* F6 Ir1 O1 Sr2 in Cc, #9: ML-DFT-r2SCAN mean electron effective mass 12.6 electron masses
* B2 Fe4 Mg3 N12 Si3 in Pc, #7: ML-DFT-r2SCAN mean electron effective mass 8.5 electron masses
* Co1 S1 Sb1 in Pbca, #61: ML-DFT-r2SCAN mean electron effective mass 1.88 electron masses
* Ba1 Bi1 O6 Rb1 W1 in F-43m, #216: ML-r2SCAN+rVV10 mean electron effective mass 1.02 electron masses